Machine-learning estimates, not calculations

Calculations on Ta2C(10-10) grown on 4H SiC(10-10) with surrogate r²SCAN+rVV10 (remark: this method failed a lab check: work of separation) yield a W_sep of 5.12 J m⁻².
Calculations on the tetragonal zirconia-structured ZrO2(101)–La(001) interface with surrogate r²SCAN+rVV10 (remark: this method failed a lab check: a work of adhesion's change between two substrates) yield a W_sep of 1.42 J m⁻².
With surrogate r²SCAN+rVV10, we obtain for P4/mmm NbIr(101) on I4/mcm Ta2Ni(110) a W_sep of 5.24 J m⁻².
With surrogate r²SCAN+rVV10, we obtain for the NiSi(111)–Sr(111) interface (remark: this method has passed no lab check, and failed one on pairs that react) a W_sep of 2 J m⁻².
Calculations on SrMoO4(001) grown on Cs2S3(010) with surrogate r²SCAN+rVV10 yield a W_sep of 0.29 J m⁻².
With surrogate r²SCAN+rVV10, we obtain for R-3m Bi(0001) on Fm-3m Tl2PtCl6(111) (remark: this method failed a lab check: work of separation) a W_sep of 0.39 J m⁻².
Calculations on Fe(110) on Ti-ended Ti3SiC2(0001) (312 MAX structure) with surrogate r²SCAN+rVV10 (remark: this method has passed no lab check, and failed one on pairs that react) yield a W_sep of 4.69 J m⁻².
With surrogate r²SCAN+rVV10, we obtain for Pna21 ZnCl2(010) on Fm-3m PbSe(100) a W_sep of 0.63 J m⁻².
Calculations on MoSi2(110) grown on ThIr5(0001) with surrogate r²SCAN+rVV10 yield a W_sep of 5.3 J m⁻².
With surrogate r²SCAN+rVV10, we obtain for Sb2TeSe2(0001) grown on MgF2(101) a W_sep of 0.24 J m⁻².
Calculations on Pb(100) grown on Ta2Ni(110) with surrogate r²SCAN+rVV10 yield a W_sep of 2.63 J m⁻².
With surrogate r²SCAN+rVV10, we obtain for Rb2PtS2(011) grown on cubic GeTe(110) a W_sep of 0.37 J m⁻².
Calculations on the TaN-ended Ta2N(10−11)–Zr(0001) interface with surrogate r²SCAN+rVV10 (remark: this method has passed no lab check, and failed one on pairs that react) yield a W_sep of 3.79 J m⁻².
Calculations on I4/mmm ZrH2(101) on Cmc21 Si2N2O(010) with surrogate r²SCAN+rVV10 (remark: this method failed a lab check: work of separation) yield a W_sep of 1.94 J m⁻².
Calculations on P6/mmm ScB2(10-11) on Fm-3m CaSe(100) with surrogate r²SCAN+rVV10 (remark: this method failed a lab check: work of separation) yield a W_sep of 0.82 J m⁻².
Calculations on SrHg(100) grown on WO3(001) with surrogate r²SCAN+rVV10 (remark: this method failed a lab check: work of separation) yield a W_sep of 2.72 J m⁻².
Calculations on Al2TiO5(010) grown on GaF3(10-14) with surrogate r²SCAN+rVV10 yield a W_sep of 1.78 J m⁻².
With surrogate r²SCAN+rVV10, we obtain for C-type Pr2O3(100) grown on GaAs(100) a W_sep of 1.4 J m⁻².
With surrogate r²SCAN+rVV10, we obtain for Im-3m Cs(110) on Pm-3m ZrRu(110) a W_sep of 0.85 J m⁻².
With surrogate r²SCAN+rVV10, we obtain for the Mo2B(101)–Cr(110) interface (remark: this method has passed no lab check, and failed one on pairs that react) a W_sep of 4.3 J m⁻².
Calculations on CuAl(11-2) grown on TaMoN(001) with surrogate r²SCAN+rVV10 yield a W_sep of 1.49 J m⁻².
Calculations on the CaMoO4(001)–Ca(001) interface with surrogate r²SCAN+rVV10 (remark: this method failed a lab check: a work of adhesion's change between two substrates) yield a W_sep of 1.39 J m⁻².
With surrogate r²SCAN+rVV10, we obtain for Ru(10-11) grown on RbHoSe2(10-11) (remark: this method failed a lab check: work of separation) a W_sep of 1.51 J m⁻².
Calculations on Tc(10-11) grown on ZnSiO3(100) with surrogate r²SCAN+rVV10 (remark: this method failed a lab check: work of separation) yield a W_sep of 1.89 J m⁻².